# Learned estimates of DFT results for real and hypothetical materials

ML-r2SCAN meta-GGA run on tetragonal strontium dioxide(001) slab in I4/mmm, no. 139 finished: ionization potential = 5.1 eV
ML-r2SCAN+U run on monoclinic Ba1 F5 Y1(201) slab in C2/c, no. 15 finished: ionization potential = 8.4 eV